Estimates, from a fitted model

For each compound: ML-estimated maximum zone-centre phonon frequency [cm-1]; ML-estimated compression modulus [GPa]; ML-estimated modulus of rigidity [GPa]; ML-estimated total thermal conductivity [W/(m K)]
CsNiN2: 1200 36.8 18.0 5.3
CaCr$_{2}$O$_{5}$: 790 106 59 5.2
YbCdO$_{3}$: 620 143 50.0 4.39
Na2GaSO9: 1300 35.2 15.2 1.54
Ca$_{2}$Ag$_{3}$PO$_{6}$: 940 94 28.9 1.62
Si$_{6}$Fe: 480 130 90 9.2
EuSbH$_{4}$O$_{6}$: 2400 71 36.6 2.82
Ba$_{2}$ZnBr$_{2}$O$_{2}$: 470 42.9 21.7 1.33